Calculated results with some random noise added

According to approximate HSE, substitutional nitrogen on the carbon site next to a carbon-site vacancy in 4H-SiC has a binding energy (positive if they attract) (N_C(+1) + v_C(+2) → N_C–v_C(+3)) of -0.81 eV.
At the approximate HSE level, Al on Hf's site next to Y on Hf's site in HfO2 (space group Pca21) shows a binding energy (positive if they attract) (Al_Hf(-1) + Y_Hf(-1) → Al_Hf–Y_Hf(-2)) of -0.26 eV.
According to approximate HSE, substitutional arsenic on the nitrogen site next to substitutional arsenic on the nitrogen site in GaN has a binding energy (positive if they attract) (between neutral defects) of -0.35 eV.
According to approximate HSE, substitutional aluminum on the zirconium site next to an oxygen-site vacancy in baddeleyite (ZrO₂) has a binding energy (positive if they attract) (Al_Zr(0) + v_O(+2) → Al_Zr–v_O(+2)) of 1.16 eV.
At the approximate HSE level, Ga on Hf's site next to N on O's site in HfZrO4 (space group Pc) (an ordered alloy) shows a binding energy (positive if they attract) (Ga_Hf(-1) + N_O(+4) → Ga_Hf–N_O(+3)) of 2.49 eV.
According to approximate HSE, substitutional zinc on the aluminum site next to hydrogen in an interstitial position in alpha-Al₂O₃ (space group #167) has a binding energy (positive if they attract) (Zn_Al(0) + H_i(+1) → Zn_Al–H_i(+1)) of 0.49 eV.
At the approximate HSE level, substitutional carbon on the silicon site next to substitutional oxygen on the nitrogen site in beta-Si₃N₄ shows a binding energy (positive if they attract) (Fermi level at the valence band's top) of 1.35 eV.
According to approximate HSE, substitutional sulfur on the oxygen site next to substitutional titanium on the gallium site in β-Ga₂O₃ (space group #12) (remark: S_O–Ti_Ga(+5) may not be converged; S_O(+4) may not be converged; the host may rearrange around S_O(+4)) has a binding energy (positive if they attract) (S_O(+4) + Ti_Ga(+1) → S_O–Ti_Ga(+5)) of -1.32 eV.
According to approximate HSE, substitutional fluorine on the oxygen site next to substitutional fluorine on the oxygen site in bixbyite Sc₂O₃ has a binding energy (positive if they attract) (F_O(-1) + F_O(0) → F_O–F_O(-1)) of 0.08 eV.
At the approximate HSE level, germanium on a lattice site next to zinc on a lattice site in Si shows a binding energy (positive if they attract) (Ge_Si(0) + Zn_Si(0) → Ge_Si–Zn_Si(0)) of 0.14 eV.
According to approximate HSE, Ca on Al's site next to Ge on Al's site in wurtzite AlN (space group P63mc) has a binding energy (positive if they attract) (Fermi level at the valence band's top) of 0.1 eV.
According to approximate HSE, substitutional fluorine on the oxygen site next to substitutional fluorine on the oxygen site in MgO has a binding energy (positive if they attract) (F_O(+1) + F_O(+1) + 2 e⁻ → F_O–F_O(0)) of 0.67 eV.
According to approximate HSE, substitutional hafnium on the germanium site next to substitutional yttrium on the germanium site in α-quartz GeO₂ (remark: the host may rearrange around Hf_Ge–Y_Ge(+2); Y_Ge can rearrange into a lower defect; the host may rearrange around Y_Ge(+2); a lower state of Y_Ge(+2) may be missing) has a binding energy (positive if they attract) (Hf_Ge(0) + Y_Ge(+2) → Hf_Ge–Y_Ge(+2)) of 0.89 eV.
At the approximate HSE level, substitutional carbon on the oxygen site next to an oxygen-site vacancy in low quartz (SiO₂) (remark: C_O–v_O(-1) has rearranged away from the named sites) shows a binding energy (positive if they attract) (C_O(-1) + v_O(0) → C_O–v_O(-1)) of 1.47 eV.
At the approximate HSE level, substitutional silicon on the boron site next to a nitrogen-site vacancy in zinc-blende BN (remark: v_N can rearrange into a lower defect) shows a binding energy (positive if they attract) (Si_B(+1) + v_N(0) → Si_B–v_N(+1)) of 2.47 eV.
According to approximate HSE, nitrogen on the oxygen site next to oxygen on the nitrogen site in orthorhombic Si₂N₂O (space group #36) has a binding energy (positive if they attract) (N_O(0) + O_N(+1) → N_O–O_N(+1)) of 0.03 eV.